# Approximate values from a learned model for materials that may not exist

ML-r2SCAN meta-GGA run on monoclinic Li2GeWO6 in Pc, neutral O monovacancy, oxygen chemical potential at its upper limit finished: formation energy = 3.7 eV
ML-r2SCAN+rVV10 with HSE06 band edges run on C2/m Al2O3(100) on I-42m Zr3GeO8(001) finished: hole barrier from Al2O3 into Zr3GeO8 = 0.9 eV